Estimated by a model fitted to DFT

At the ML-predicted r2SCAN+rVV10 level, a film of R-3m Sb(0001) on F-43m GaP(110) (remark: this method failed a lab check: work of separation) shows a separation work of 0.4 J/m2. According to ML-predicted r2SCAN+rVV10, a film of I-42m Ag2ZnSnS4(001) on Pca2_1 Bi2MoO6(110) has a separation work of 0.5 J/m2. At the ML-predicted r2SCAN+rVV10 level, a film of P4/nmm LaSF(001) on Fm-3m CaSe(100) shows a separation work of 1.3 J/m2. According to ML-predicted r2SCAN+rVV10, a film of P6_3/mmc Re(0001) on Pm-3m YbIn(111) has a separation work of 2.9 J/m2. At the ML-predicted r2SCAN+rVV10 level, I41/amd Sn(100) on P63mc ZnS(10-10) [4H polytype] (remark: this method failed a lab check: work of separation) shows a separation work of 0.5 J/m2. At the ML-predicted r2SCAN+rVV10 level, a film of Fm-3m BaTe(100) on P4/mmm K2PdCl4(201) shows a separation work of 0.2 J/m2. According to ML-predicted r2SCAN+rVV10, P63/mmc Co(10-10) on R-3m Pt3Te4(0001) has a separation work of 1.7 J/m2. According to ML-predicted r2SCAN+rVV10, a film of I-42d CuInSe2(110) on P-4m2 AlGaAs2(112) [zincblende (110)] has a separation work of 1.4 J/m2.